Surrogate-model predictions

Task: estimate the ML-r2SCAN result for the Al–vacancy pair moving on the C sublattice in diamond-cubic C (space group Fd$\bar{3}$m, no. 227) (charge state 0).
Answer: migration barrier 8.29 eV

Task: estimate the estimated r2SCAN result for Ga migration by the vacancy mechanism in ZrO2 (space group P42/nmc) (tetragonal, on Zr's site, paired with a vacancy of Zr, charge -5).
Answer: migration barrier 2.59 eV

Q: What does ML-r2SCAN give for W migration by the interstitial mechanism in YOF (space group R-3m) (rhombohedral, charge +2)?
A: The migration barrier is 1.69 eV.

Q: What does surrogate r2SCAN give for P migration by the interstitial mechanism in Ga2O3 (space group C2/m) (β-phase, charge -1)?
A: The migration barrier is 0.89 eV.